Machine-learning estimates, not calculations

formula & case & functional & remark & +7/+5 thermodynamic level below the CBM [eV] \\
\hline
hexagonal La2O3 & nearest-neighbour pair of one As atom in place of a host O atom and Al substituting for La & ML-estimated HSE06 & shallow levels aren't counted & 4.36 \\